# Surrogate-model predictions for materials that may not exist

ML-HSE06 hybrid DFT gives a-Ga29As23Sb25Se23 (at.%) (remark: a learned potential made the glass) an estimated E_g (without band tails) of 1.66 eV.